Predictions of a model fitted to DFT for possibly hypothetical materials (not calculations).

| crystal | space group | system | method | remark | result |
|---|---|---|---|---|---|
| Tl2Se (thallium(I) selenide) | Pnma | (011) slab | ML-r²SCAN+rVV10 | - | ionization potential (IP) 4.07 eV |
| TiAl (101)/Bi2O3 (010) | - | - | ML-r²SCAN+rVV10 with HSE06 band edges | - | electron injection barrier 0.91 eV |
| NbS/AlGaAs2 (001) Schottky contact | - | - | ML-DFT-r2SCAN | - | areal energy density of the interface 0.22 J m-2 |
| Cd2Na3S6Sb(131) slab | C2/m | - | ML-DFT-r2SCAN | - | ionization potential (IP) 5.42 eV |
| bilayer NiC4N2F8O4 | - | - | ML-r²SCAN+rVV10 | this method failed a lab check | interfacial work of separation 0.182 J m-2 |
| LaTe3Y2 | Immm | - | ML-r²SCAN+rVV10 | - | Drude plasma energy ħΩ_p 4.96 eV |
| AgIr8Ru | Pmn21 | - | ML-DFT-r2SCAN | - | Drude plasma energy ħΩ_p 5.21 eV |
| Mg2N6Ta3Ti(0001) slab | P6_3/mcm | - | ML-DFT-r2SCAN | - | work function φ 3.46 eV |